Estimated by a model fitted to DFT

ML-HSE run on 4H-SiC (P63mc), P on C's site next to interstitial Fe finished: binding energy for neutral pair from neutral constituents (positive = bound) = 0.13 eV
ML-HSE run on orthorhombic HfO2 (Pca2_1, No. 29), In_{Hf}–Re_{Hf} (remark: shallow levels aren't counted) finished: trap depth E_c − E_t (2−/3−) = 0.98 eV
estimated HSE run on α-Al2O3 (R-3c), C on Al's site next to interstitial K (remark: shallow levels aren't counted) finished: trap level E_t − E_v (0/−) = 5.6 eV
ML-estimated r²SCAN run on tetragonal ZrO2 (P4_2/nmc, No. 137), diffusion of interstitial Ti, tetragonal, 4+ charge state finished: migration barrier = 2.48 eV
surrogate HSE run on wurtzite GaN (P63mc), La on Ga's site next to interstitial vanadium (V, which isn't a vacancy) finished: binding energy for Fermi energy at the conduction band edge (positive = bound) = 0.45 eV
ML-predicted HSE run on monoclinic InGaZnO4 (P2/m, No. 10), B_{Ga}–Y_{In}, ordered alloy structure finished: binding energy for B_{Ga}^{0} + Y_{In}^{0} → (B_{Ga}–Y_{In})^{0} (positive = bound) = 0.17 eV
estimated HSE run on Si-I, Ge_{Si}–Pt_{Si} finished: binding energy for neutral pair from neutral constituents (positive = bound) = 0.1 eV
surrogate HSE run on cubic diamond (C), Se_{C}–v_{C} finished: binding energy for Se_{C}^{0} + v_{C}^{2-} → (Se_{C}–v_{C})^{2-} (positive = bound) = 9.29 eV
estimated HSE run on h-BN (P63/mmc), Sc on B's site next to interstitial H (remark: shallow levels aren't counted) finished: trap level E_t − E_v (+/−) = 3.29 eV
surrogate HSE run on cubic In2O3, Ga_{O}–Zr_{In} finished: binding energy for Ga_{O}^{+} + Zr_{In}^{+} → (Ga_{O}–Zr_{In})^{2+} (positive = bound) = -0.17 eV